a-Hf2P2O9 gate dielectric on Si by ML-r2SCAN with hybrid band edges (remark: a learned potential made the glass; this method failed a lab check) => electron barrier height 2.56 eV
a-Sc0.9Lu0.1O1.95 gate dielectric on MoSe2 monolayer by ML-r2SCAN with hybrid band edges (remark: a learned potential made the glass; this method failed a lab check) => electron barrier height 2.16 eV